Estimates for ideal, clean interfaces

pentamolybdenum trisilicide (110) [I4/mcm]/LaMg(111) [Pm-3m] by ML-estimated r2SCAN+rVV10 -> ideal work of separation (W<sub>sep</sub>) 2.71 J m⁻²
titanium(0001) [P6<sub>3</sub>/mmc]/LaRu<sub>2</sub>(111) [Fd-3m] by ML-estimated r2SCAN+rVV10 -> ideal work of separation (W<sub>sep</sub>) 3.27 J m⁻²
hafnium disilicide (010) [Cmcm]/lutetium monosulfide (100) [Fm-3m] by ML-estimated r2SCAN+rVV10 -> ideal work of separation (W<sub>sep</sub>) 3.16 J m⁻²
Hf<sub>3</sub>Al<sub>3</sub>C<sub>5</sub>(0001) [P6<sub>3</sub>/mmc]/chromium germanium telluride (0001) [R-3] by ML-estimated r2SCAN+rVV10 (remark: this method failed a lab check: work of separation) -> ideal work of separation (W<sub>sep</sub>) 1.53 J m⁻²
Fm-3m GeTe(100) on F-43m LuNiSb(100) by ML-estimated r2SCAN+rVV10 -> ideal work of separation (W<sub>sep</sub>) 1.88 J m⁻²
molybdenum disilicide (110) [I4/mmm]/thallium(I) oxide (0001) [R-3m] by ML-estimated r2SCAN+rVV10 (remark: this method failed a lab check: work of separation) -> ideal work of separation (W<sub>sep</sub>) 0.96 J m⁻²
interface between palladium(111) and ruthenium dioxide (101) by ML-estimated r2SCAN+rVV10 (remark: this method has passed no lab check, and failed one on pairs that react) -> separation work 2.07 J m⁻²
Fd-3m C(111) on P4/nmm PbBrF(001) by ML-estimated r2SCAN+rVV10 -> ideal work of separation (W<sub>sep</sub>) 0.2 J m⁻²
NbIr(100) [P4/mmm]/dititanium oxide (01-11) [P-3m1] by ML-estimated r2SCAN+rVV10 -> ideal work of separation (W<sub>sep</sub>) 4.29 J m⁻²
P-3m1 Ta2C(10-10) on P42/mnm GeO2(110) by ML-estimated r2SCAN+rVV10 (remark: this method failed a lab check: work of separation) -> ideal work of separation (W<sub>sep</sub>) 3.63 J m⁻²
hafnium oxide (001) [P4<sub>2</sub>/nmc]/strontium hafnate (010) [Pnma] by ML-estimated r2SCAN+rVV10 -> ideal work of separation (W<sub>sep</sub>) 1.86 J m⁻²
Pd<sub>3</sub>Sn(100) [Pm-3m]/HfSiS(001) [P4/nmm] by ML-estimated r2SCAN+rVV10 -> ideal work of separation (W<sub>sep</sub>) 1.72 J m⁻²